crystal	theory	remark	formation energy [eV per atom]
non-crystalline (WO₃)₀.₄₆₄(SiO₂)₀.₃₄₅(Al₂O₃)₀.₁₅₅(Nb₂O₅)₀.₀₃₆	ML-r²SCAN+rVV10	a learned potential made the glass	-2.62